Calculated results with some random noise added

monoclinic hafnia (P21/c, no. 14), Al substituting for Hf paired with Sc substituting for Hf (AlHf–ScHf) by approximate DFT-HSE06 (remark: the host may rearrange around Al_Hf–Sc_Hf(0)) -> Eb (isolated defects minus complex) for (Al_Hf-Sc_Hf)× from Al_Hf× + Sc_Hf× 1.76 eV